These calculated values have been blurred a little, so none is exact

approximate HSE06 hybrid DFT predicts that Al on the Ga site next to a native Ga interstitial in wurtzite GaN (P6₃mc, hexagonal) (remark: Al_Ga–Ga_i(+3) has rearranged away from the named sites; the host may rearrange around Al_Ga–Ga_i(+1)) has a transition level above valence band (+3/+1) of 1.89 eV.
approximate HSE06 hybrid DFT gives F on O's site next to a vacancy of O in hexagonal La2O3 (P-3m1) a transition level above valence band (+1/-1) of 5.3 eV.
approximate HSE06 hybrid DFT gives an oxygen divacancy in baddeleyite-type HfO₂ a transition level above valence band (0/-1) of 4.73 eV.
approximate HSE06 hybrid DFT gives Ga on the Sn site next to N on the O site in tetragonal rutile SnO₂ (remark: Ga_Sn–N_O(+3) has rearranged away from the named sites) a transition level above valence band (+3/-1) of 1.61 eV.
approximate HSE06 hybrid DFT predicts that N on the O site next to a Zn monovacancy in ZnGaInO₄ (P2/m, monoclinic) (ordered alloy phase) (remark: N_O–v_Zn(+2) can rearrange into a lower defect; the host may rearrange around N_O–v_Zn(+2); the host may rearrange around N_O–v_Zn(+1); N_O–v_Zn can rearrange into a lower defect) has a transition level above valence band (+2/+1) of 1.71 eV.
approximate HSE06 hybrid DFT gives Ga on Mg's site next to interstitial H in MgO (Fm-3m) a transition level above valence band (0/-2) of 6.46 eV.
approximate HSE06 hybrid DFT predicts that an As monovacancy in cubic AlAs has a transition level above valence band (+3/+1) of 0.1 eV.
approximate HSE06 hybrid DFT gives C on O's site next to Cl on O's site in α-Al2O3 (R-3c) a transition level above valence band (+1/0) of 3.72 eV.
approximate HSE06 hybrid DFT gives Se on S's site next to a vacancy of Mo in 2H-MoS2 (P63/mmc) a transition level above valence band (0/-1) of 0.36 eV.
approximate HSE06 hybrid DFT predicts that a Se monovacancy next to interstitial H in zinc-blende ZnSe (F4̄3m, cubic) has a transition level above valence band (+1/-1) of 1.74 eV.
approximate HSE06 hybrid DFT gives N on the O site next to N on the O site in rhombohedral AlLaO₃ a transition level above valence band (+2/+1) of 2.41 eV.
approximate HSE06 hybrid DFT predicts that Ag on the Zn site next to Al on the Zn site in B4 ZnO has a transition level above valence band (+1/0) of 0.29 eV.
approximate HSE06 hybrid DFT gives Al on Si's site next to F on O's site in ZrSiO4 (I41/amd) a transition level above valence band (+1/0) of -0.1 eV.
approximate HSE06 hybrid DFT predicts that interstitial H next to interstitial H in tetragonal SnO has a transition level above valence band (+2/0) of 0.21 eV.
approximate HSE06 hybrid DFT gives C on O's site next to Ge on Si's site in alpha-quartz SiO2 (P3221) (remark: C_O–Ge_Si can rearrange into a lower defect) a transition level above valence band (-1/-2) of 5.87 eV.
approximate HSE06 hybrid DFT predicts that Cl on the S site next to a Zn monovacancy in zinc-blende ZnS (remark: the host may rearrange around Cl_S–v_Zn(+1)) has a transition level above valence band (+1/-1) of 0.79 eV.